Estimates for ideal, clean interfaces

When C2/m Nb2Se(001) on P212121 Ag2SiO3(001) is calculated with ML-estimated r2SCAN+rVV10 (remark: this method failed a lab check: work of separation), the work of separation per unit area is 1.43 J m⁻². When a Pd₄Se(001)/Cu₃Au(100) junction is calculated with ML-estimated r2SCAN+rVV10, the work of separation per unit area is 3.81 J m⁻². When a PtCoO₂(0001)/ThTe(110) junction is calculated with ML-estimated r2SCAN+rVV10, the work of separation per unit area is 4.69 J m⁻². When a Rh₂P(100)/AlSb(110) junction is calculated with ML-estimated r2SCAN+rVV10 (remark: this method failed a lab check: work of separation), the work of separation per unit area is 3.29 J m⁻².